{"formula": "amorphous Hf67Ga33 oxide", "xc": "ML-r²SCAN", "remark": "a learned potential made the glass", "dielectric constant κ (static)": 17}